Output of a DFT surrogate for known or invented materials (not first-principles results).

ML-HSE06 run on amorphous Sb91Sc9 oxynitride with 14% N (remark: a learned potential made the glass) finished: predicted band gap including tail states = 3.0 eV
ML-HSE06 run on Si0.61Y0.21Sr0.18O0.93N0.523 glass (remark: a learned potential made the glass) finished: predicted band gap including tail states = 4.3 eV
ML-r²SCAN+D3 run on amorphous Ge24Ga11As9Se34Te22 (remark: a learned potential made the glass) finished: predicted bandgap without tail states = 1.3 eV
ML-HSE06 run on amorphous Ge16Ga17Se59S8 (remark: a learned potential made the glass) finished: predicted bandgap without tail states = 2.2 eV
ML-HSE06 run on amorphous Si65Ti21Ta14 oxide (remark: a learned potential made the glass) finished: predicted band gap including tail states = 4.9 eV
ML-HSE06 run on Si0.63Al0.37O0.965N0.567 glass (remark: a learned potential made the glass) finished: predicted band gap including tail states = 4.5 eV
ML-r2SCAN run on amorphous Si61Al19Y16Ti4 oxynitride with 14% N (remark: a learned potential made the glass) finished: predicted band gap including tail states = 3.1 eV
ML-HSE06 run on Ge52Sb12Te36 glass (remark: a learned potential made the glass) finished: predicted bandgap without tail states = 1.2 eV
ML-HSE06 run on amorphous As32Si27Ge13S28 (remark: a learned potential made the glass) finished: predicted bandgap without tail states = 2.0 eV
ML-HSE06 run on Sr0.52Si0.48O1.309N0.114 glass (remark: a learned potential made the glass) finished: predicted band gap including tail states = 4.5 eV
ML-r2SCAN run on Si0.91Ti0.09O1.217N0.522 glass (remark: a learned potential made the glass) finished: predicted band gap including tail states = 2.1 eV
ML-HSE06 run on 70.9Al2O3-29.1SiO2 glass (mol%) (remark: a learned potential made the glass) finished: predicted band gap including tail states = 5.4 eV
ML-HSE06 run on amorphous Si77Y17Mg6 oxide (remark: a learned potential made the glass) finished: predicted band gap including tail states = 5.9 eV
ML-HSE06 run on As61Se39 glass (remark: a learned potential made the glass) finished: predicted bandgap without tail states = 2.0 eV
ML-HSE06 run on Si27Ge15Sb8Se42Te8 glass (remark: a learned potential made the glass) finished: predicted bandgap without tail states = 1.9 eV
ML-HSE06 run on Si25As38S33Se4 glass (remark: a learned potential made the glass) finished: predicted bandgap without tail states = 2.5 eV
ML-r2SCAN run on amorphous Si48Y47Al5 oxynitride with 24% N (remark: a learned potential made the glass) finished: predicted band gap including tail states = 3.6 eV
ML-HSE06 run on amorphous Ge37Te44Se19 (remark: a learned potential made the glass) finished: predicted bandgap without tail states = 1.4 eV
ML-r2SCAN run on amorphous S57Ta43 oxynitride with 23% N (remark: a learned potential made the glass) finished: predicted band gap including tail states = 2.5 eV
ML-r²SCAN+D3 run on As20Si7Te73 glass (remark: a learned potential made the glass) finished: predicted bandgap without tail states = 1.0 eV
ML-HSE06 run on amorphous As12Ge14Ga15Si59 (remark: a learned potential made the glass) finished: predicted bandgap without tail states = 2.0 eV
ML-r²SCAN+D3 run on Ge26Ga16S42Se16 glass (remark: a learned potential made the glass) finished: predicted bandgap without tail states = 2.0 eV
ML-HSE06 run on amorphous Si73Al15La6Ti6 oxide (remark: a learned potential made the glass) finished: predicted band gap including tail states = 4.9 eV
ML-r2SCAN run on amorphous Si53Mg33Ti14 oxide (remark: a learned potential made the glass) finished: predicted band gap including tail states = 3.2 eV